Cd2TiGeO6 (space group P21/c) was studied in ML-r2SCAN meta-GGA, where its hole mass equals 2.53 m_e. Within ML-r²SCAN+U, BiRhO3 (space group P21/c) is found to have a hole mass of 2.08 m_e. Within ML-r²SCAN+rVV10, K20Sn2Pb3I30 (space group R-3c) is found to have a hole mass of 5.8 m_e. Within ML-r2SCAN meta-GGA, HfSnO4 (space group I41md) is found to have a hole mass of 1.79 m_e. C10H8CaO11Mg (space group P2/c) was studied in ML-r²SCAN+rVV10, where its hole mass equals 5.5 m_e. MnCr4S7 (space group P21/c) was studied in ML-r2SCAN meta-GGA, where its hole mass equals 2.31 m_e. Ba3ZrS5 (space group P4/mmm) was studied in ML-r²SCAN+rVV10, where its hole mass equals 0.91 m_e. Within ML-r2SCAN meta-GGA, CdMgIn4S8 (space group R3m) is found to have a hole mass of 1.64 m_e. Within ML-r²SCAN+U, CoGeTeO6 (space group P-421m) is found to have a hole mass of 10.8 m_e. Within ML-r2SCAN meta-GGA, GaNiPRhIO8 (space group Imma) is found to have a hole mass of 3.9 m_e. Within ML-r2SCAN meta-GGA, Li2In3BiSeS6 (space group C2) is found to have a hole mass of 0.86 m_e. Within ML-r²SCAN+U+rVV10, K7Mn2Fe2Cl19 (space group P21) is found to have a hole mass of 8.4 m_e. Within ML-r2SCAN meta-GGA, SrAg2S2 (space group C2/m) is found to have a hole mass of 0.83 m_e. Within ML-r2SCAN meta-GGA, Li10N3At (space group P-6m2) is found to have a hole mass of 2.26 m_e. Within ML-r²SCAN+rVV10, Ca4LaAsTe4 (space group I4/m) is found to have a hole mass of 0.66 m_e. langbeinite-type Rb2Ca2(SO4)3 was studied in ML-r2SCAN meta-GGA, where its hole mass equals 42 m_e.